Estimates, from a fitted model

Table. ML-estimated volume per atom [Å³ per atom].
GaEuRb$_{2}$Ge$_{4}$O$_{12}$: 15.69
FeBa$_{2}$P$_{2}$HO$_{9}$: 13.34
Sr$_{2}$CuH$_{2}$S$_{4}$O$_{12}$: 13.15
TiMnO$_{4}$ (titanium manganese oxide): 10.39
HgNaSI: 30.4
Zn2PtPd: 14.10
RbMg4As3: 25.8
Ru$_{0.81}$Ir$_{0.19}$Se$_{2}$ (ruthenium iridium selenide): 17.66
H$_{2}$CdMo$_{2}$O$_{6}$: 10.84
Na$_{2}$Ni$_{12}$V$_{7}$ intermetallic: 12.81
SnMo$_{4.2}$Cr$_{1.8}$S$_{8}$ (tin molybdenum chromium sulfide): 17.83
MgAs$_{4}$Pd$_{6}$: 16.04
K$_{2}$LiAlAs$_{2}$ (potassium lithium aluminum arsenide): 24.7
Ca3Cu3Te2O12: 12.22
LaBiMoO$_{6}$ (lanthanum bismuth molybdenum oxide): 14.69
LiSb4F13: 15.47
H$_{4}$PdC$_{4}$N$_{4}$O$_{2}$: 11.81
BiCuSe$_{2}$Br: 25.4
Ta$_{2}$Sr$_{2}$O$_{6}$F: 13.67
PtAs (platinum arsenide): 17.02
Sn0.73In0.27S (Pnma): 24.1
Ho$_{2}$W$_{4}$O$_{11}$ (holmium tungsten oxide): 12.22
Si$_{3}$SnTeH$_{2}$: 21.4
SiRhAu2: 15.15